Machine-learning estimates, not calculations

* CrB-type nickel monoboride (010)/tetragonal TiGa3(001) junction: ML-r²SCAN+rVV10 work of separation per unit area 3.09 J m-2
* F-43m GaN(110) on Pbam Ca2SnO4(010): ML-r²SCAN+rVV10 work of separation per unit area 2.48 J m-2
* I4/mcm CuAl2(110) on Fm-3m LiCl(100): ML-r²SCAN+rVV10 (remark: this method failed a lab check: work of separation) work of separation per unit area 0.32 J m-2
* α-Pt2Si(101)/orthorhombic cobalt digermanide (110) junction: ML-r²SCAN+rVV10 work of separation per unit area 2.69 J m-2
* tetragonal CoPt(100)/orthorhombic BaSiN2(010) junction: ML-r²SCAN+rVV10 (remark: this method failed a lab check: work of separation) work of separation per unit area 0.94 J m-2
* hexagonal ruthenium(0001)/orthorhombic dinickel germanide (100) junction: ML-r²SCAN+rVV10 work of separation per unit area 3.64 J m-2
* lead(111) in contact with aluminum fluoride (11−20) (rhombohedral trifluoride type): ML-r²SCAN+rVV10 (remark: this method failed a lab check: a work of adhesion's change between two substrates) interface separation energy 0.24 J m-2
* hexagonal LaCu2(0001)/zinc-blende aluminum antimonide (111)B junction: ML-r²SCAN+rVV10 (remark: this method failed a lab check: work of separation) work of separation per unit area 1.93 J m-2
* hexagonal Zr5Si3(10-10)/orthorhombic calcium titanate (100) junction: ML-r²SCAN+rVV10 (remark: this method failed a lab check: work of separation) work of separation per unit area 2.44 J m-2
* cubic vanadium nitride (100)/α-Pt2Si(100) junction: ML-r²SCAN+rVV10 work of separation per unit area 1.82 J m-2
* monoclinic niobium triselenide (001)/cubic rubidium chloride (100) junction: ML-r²SCAN+rVV10 (remark: this method failed a lab check: work of separation) work of separation per unit area 0.23 J m-2
* rutile ruthenium dioxide (101)/tetragonal Ta3B2(111) junction: ML-r²SCAN+rVV10 work of separation per unit area 4.63 J m-2
* rhodium(111) in contact with TiAl-terminated Ti3AlC(111) (antiperovskite type): ML-r²SCAN+rVV10 (remark: this method has passed no lab check, and failed one on pairs that react) interface separation energy 5.83 J m-2
* fcc gold(111)/orthorhombic CaAg(111) junction: ML-r²SCAN+rVV10 work of separation per unit area 2.25 J m-2
* tetragonal AlGaAs2(001) [zincblende (100)]/cubic xenon(100) junction: ML-r²SCAN+rVV10 work of separation per unit area 0.17 J m-2
* hexagonal hafnium(10-10)/hexagonal gallium nitride (10-10) junction: ML-r²SCAN+rVV10 (remark: this method failed a lab check: work of separation) work of separation per unit area 4.24 J m-2
* cubic cesium hydride (110)/perovskite gadolinium orthogallate (001) junction: ML-r²SCAN+rVV10 work of separation per unit area 0.61 J m-2
* CuPd(110) on OsO2(110) (rutile structure): ML-r²SCAN+rVV10 (remark: this method has passed no lab check, and failed one on pairs that react) interface separation energy 1.87 J m-2
* tantalum nitride (10-10) [P-62m]/rhombohedral CaSnF6(01-12) junction: ML-r²SCAN+rVV10 (remark: this method failed a lab check: work of separation) work of separation per unit area 3.02 J m-2
* Ga(010) on BeAl2O4(101) (olivine structure): ML-r²SCAN+rVV10 (remark: this method failed a lab check: a work of adhesion's change between two substrates) interface separation energy 0.89 J m-2
* fcc rhodium(111)/hexagonal rhenium(10-11) junction: ML-r²SCAN+rVV10 work of separation per unit area 5.65 J m-2
* cubic germanium telluride (111)/tetragonal lanthanum oxyfluoride (101) junction: ML-r²SCAN+rVV10 work of separation per unit area 0.54 J m-2
* orthorhombic Pd7Se4(110)/tetragonal copper aluminum diselenide (101) junction: ML-r²SCAN+rVV10 (remark: this method failed a lab check: work of separation) work of separation per unit area 1.13 J m-2
* cubic iron(110)/rhombohedral Ba2PCl(10-14) junction: ML-r²SCAN+rVV10 (remark: this method failed a lab check: work of separation) work of separation per unit area 1.68 J m-2
* monoclinic indium germanate (010)/antifluorite sodium telluride (111) junction: ML-r²SCAN+rVV10 work of separation per unit area 1.25 J m-2
* Pm-3m NdCd(111) on P6/mmm HfB2(0001): ML-r²SCAN+rVV10 work of separation per unit area 4.11 J m-2
* cubic scandium trialuminide (100)/indium monoselenide (0001) [P6_3/mmc] junction: ML-r²SCAN+rVV10 (remark: this method failed a lab check: work of separation) work of separation per unit area 0.67 J m-2
* bcc tungsten(110)/cubic lead sulfide (111) junction: ML-r²SCAN+rVV10 (remark: this method failed a lab check: work of separation) work of separation per unit area 0.81 J m-2
* Fm-3m LaS(100) on P63/mmc Os(10-11): ML-r²SCAN+rVV10 work of separation per unit area 2.52 J m-2
* rock-salt neodymium monotelluride (100)/hexagonal cadmium sulfide (11-20) junction: ML-r²SCAN+rVV10 (remark: this method failed a lab check: work of separation) work of separation per unit area 0.76 J m-2
* α-MoGe2(001)/hexagonal zirconium(10-10) junction: ML-r²SCAN+rVV10 work of separation per unit area 3.99 J m-2
* α2-Ti3Al(10-10)/hexagonal magnesium telluride (10-10) junction: ML-r²SCAN+rVV10 (remark: this method failed a lab check: work of separation) work of separation per unit area 1.53 J m-2